Neural-network predictions (not calculations)

With ML-r2SCAN with HSE06 band edges, we obtain for La on Ba's site in BaCdO2 (Pna21) (in the growth that favours it most) (remark: further charges may be stable) a ΔH_f (E_F = E_VBM + E_g/2) of -0.74 eV. With ML-r2SCAN with HSE06 band edges, we obtain for K on Ba's site in BaSi7N10 (Pc) (in the growth that favours it most) (remark: further charges may be stable) a ΔH_f (E_F = E_VBM + E_g/2) of 0.11 eV. Calculations on Sc on Al's site in CuAlSe2 (I-42d) (in the growth that favours it most) with ML-r2SCAN with HSE06 band edges (remark: further charges may be stable) yield a ΔH_f (E_F = E_VBM + E_g/2) of 0.70 eV. Calculations on a Sb_Te center in SiAsTe3 (R-3) (growth conditions most conducive to defect formation) with ML-r2SCAN+rVV10 with HSE06 band edges (remark: further charges may be stable) yield a ΔH_f (E_F = E_VBM + E_g/2) of 0.43 eV. With ML-r2SCAN+rVV10 with HSE06 band edges, we obtain for a Te_S center in Ga2TeS2 (I41md) (growth conditions most conducive to defect formation) (remark: further charges may be stable) a ΔH_f (E_F = E_VBM + E_g/2) of 0.23 eV. With an ML model of the study of a defect (r2SCAN, against HSE06's band edges), we obtain for a N_O center in mazorite (Ba3(PO4)2) (remark: further charges may be stable) a defect formation enthalpy at mid-gap E_F under the growth conditions most favourable to the defect of 1.24 eV. Calculations on a v_Te center in mercury beryllium zinc telluride (Hg2Be2ZnTe5) (I-4m2) (growth conditions most conducive to defect formation) with ML-r2SCAN+rVV10 with HSE06 band edges (remark: further charges may be stable) yield a ΔH_f (E_F = E_VBM + E_g/2) of 1.15 eV. Calculations on a Be_Sc center in scandium vanadium oxide (ScVO4) (I41/amd) (growth conditions most conducive to defect formation) with ML-r2SCAN with HSE06 band edges (remark: further charges may be stable) yield a ΔH_f (E_F = E_VBM + E_g/2) of 2.11 eV. With ML-r2SCAN+rVV10 with HSE06 band edges, we obtain for Pr vacancy in CsPrTe2 (Fd-3m) (in the growth that favours it most) (remark: further charges may be stable) a ΔH_f (E_F = E_VBM + E_g/2) of 2.25 eV. Calculations on an Ag_Re center in lithium rhenium oxide (Li5ReO6) (C2/m) (growth conditions most conducive to defect formation) with ML-r2SCAN with HSE06 band edges (remark: further charges may be stable) yield a ΔH_f (E_F = E_VBM + E_g/2) of 4.37 eV. Calculations on a v_Ba center in Ba2CaBN3 (P4/mmm) (growth conditions most conducive to defect formation) with ML-r2SCAN with HSE06 band edges (remark: further charges may be stable) yield a ΔH_f (E_F = E_VBM + E_g/2) of 2.13 eV. With ML-r2SCAN+rVV10 with HSE06 band edges, we obtain for As on Al's site in Al4SbAs3 (P-43m) (in the growth that favours it most) (remark: further charges may be stable) a ΔH_f (E_F = E_VBM + E_g/2) of 2.40 eV. Calculations on S on Te's site in Cd4TeS3 (Pmn21) (in the growth that favours it most) with ML-r2SCAN+rVV10 with HSE06 band edges (remark: further charges may be stable) yield a ΔH_f (E_F = E_VBM + E_g/2) of -0.05 eV. Calculations on a Cl_i center in TaOCl2 (C2/m) (growth conditions most conducive to defect formation) with ML-r2SCAN with HSE06 band edges (remark: further charges may be stable) yield a ΔH_f (E_F = E_VBM + E_g/2) of 1.76 eV. Calculations on a S_As center in Si3Sb8As4S24 (Amm2) (growth conditions most conducive to defect formation) with ML-r2SCAN+rVV10 with HSE06 band edges (remark: further charges may be stable) yield a ΔH_f (E_F = E_VBM + E_g/2) of 1.07 eV. Calculations on a Mg_Cu center in copper aluminum oxide (CuAlO2) (P63/mmc) (growth conditions most conducive to defect formation) with ML-r2SCAN with HSE06 band edges (remark: further charges may be stable) yield a ΔH_f (E_F = E_VBM + E_g/2) of 3.07 eV.